Machine-learning estimates, not calculations

4H-SiC (space group P63mc), C_Si substitutional defect immediately neighbouring substitutional Sb on the C site / ML-estimated HSE06 (remark: shallow levels aren't counted) / transition level above valence band (0/-1): 3.13 eV